Estimates, from a fitted model

Columns: ML-estimated longitudinal wave velocity [km/s]; ML-estimated Young's modulus [GPa]; ML-estimated Debye temperature [kelvin]
Hf2AlZn is 4.46 167 299
Pr$_3$CPb is 4.03 108 241
K$_3$CoBr$_5$ is 2.69 17.6 154
Ca$_{0.41}$Na$_{0.59}$Fe$_2$As$_2$ is 4.25 80 268
Ag2Zn(MoO4)2 is 4.04 51 250
RbLaMnS$_3$ is 3.86 45.0 224
Nb$_2$Mn$_4$S$_9$ is 5.01 80 313
YSbFe is 4.54 109 278
MgCdSi$_2$P$_4$ is 6.4 102 399
Au1.12Ir0.98Sb0.225Te0.675 (F-43m) is 3.49 96 170
Bi$_2$N (Pbcn) is 2.81 53 148
K$_2$Se$_{0.04}$S$_{0.96}$ is 4.25 26.3 246
Ga$_2$HgTeSe$_3$ is 3.15 51 196
Cu$_{2.93}$Ag$_{0.07}$SbSe$_4$ is 3.93 57 236